Estimates for ideal, clean interfaces

With surrogate r²SCAN+rVV10, we obtain for Fm$\bar{3}$m NbN(100) on a Fm$\bar{3}$m PbS(111) substrate (remark: this method failed a lab check: work of separation) a work of separation per unit area of 0.6 J/m^2.